According to ML-r²SCAN+rVV10, a-Sn0.5Si0.38Y0.12O1.94 (remark: a learned potential made the glass) has a formation energy of -2.40 eV/atom.

According to ML-r²SCAN+rVV10, a-SiNH (atomic ratio Si:N:H = 76:8:16, 2.265 g/cm3) (remark: a learned potential made the glass) has a formation energy of 0.09 eV/atom.

According to ML-r²SCAN+rVV10, a-Ta0.59Bi0.33Al0.08O2.09 (remark: a learned potential made the glass) has a formation energy of -2.61 eV/atom.

According to ML-r²SCAN+rVV10, amorphous B34H19N39Si8 at 1.649 g/cm³ (remark: a learned potential made the glass) has a formation energy of -0.79 eV/atom.

At the ML-r²SCAN+rVV10 level, a-Hf0.4Zr0.28Al0.25Y0.07O1.84 (remark: a learned potential made the glass) shows a formation energy of -3.61 eV/atom.

At the ML-r²SCAN+rVV10 level, amorphous As82Ge11Zn7 oxide (remark: a learned potential made the glass) shows a formation energy of -1.51 eV/atom.

At the ML-r²SCAN+rVV10 level, amorphous Ge55S22Se23 (remark: a learned potential made the glass) shows a formation energy of -0.09 eV/atom.

At the ML-r²SCAN+rVV10 level, amorphous Hf51Y32Zr17 oxide (remark: a learned potential made the glass) shows a formation energy of -3.77 eV/atom.

At the ML-r2SCAN level, Ba0.82Ta0.18 metallic glass (remark: a learned potential made the glass) shows a formation energy of 0.06 eV/atom.

According to ML-r²SCAN+rVV10, amorphous Al75Hf20Ta5 oxide (remark: a learned potential made the glass) has a formation energy of -3.33 eV/atom.

At the ML-r²SCAN+rVV10 level, amorphous Ca64W36 oxide (remark: a learned potential made the glass) shows a formation energy of -2.88 eV/atom.

According to ML-r2SCAN, Ca0.79Fe0.12Sr0.09 metallic glass (remark: a learned potential made the glass) has a formation energy of 0.12 eV/atom.

At the ML-r²SCAN+rVV10 level, amorphous Hf44Ge41Co15 oxynitride with 50% N (remark: a learned potential made the glass) shows a formation energy of -1.80 eV/atom.

At the ML-r2SCAN level, Co0.84Y0.08P0.08 metallic glass (remark: a learned potential made the glass) shows a formation energy of -0.06 eV/atom.

At the ML-r²SCAN+rVV10 level, amorphous Ge79Hf8Te7Ti6 oxide (remark: a learned potential made the glass) shows a formation energy of -1.92 eV/atom.

According to ML-r²SCAN+rVV10, a-Zr0.3Ti0.24La0.23Hf0.23O1.89 (remark: a learned potential made the glass) has a formation energy of -3.65 eV/atom.